Machine-learning estimates for known or invented materials (not calculations):

crystal & symmetry & theory & remark & result \\
\hline
cubic calcium ruthenium fluoride (CaRuF$_{6}$) & Fm-3m & ML-r²SCAN+U & - & predicted band gap 0.96 eV \\
monolayer h-BN on TiSe2 & - & ML-r²SCAN+rVV10 with HSE06 band edges & this method failed a lab check & Schottky barrier Φ$_{n}$ 3.99 eV \\